1. ML ZrNCl/In(001) interface: ML-r²SCAN+rVV10 unrelaxed work of adhesion 0.29 J/m²
2. ML Bi2Te3/Co(0001) interface: ML-r²SCAN+rVV10 unrelaxed work of adhesion 1.39 J/m²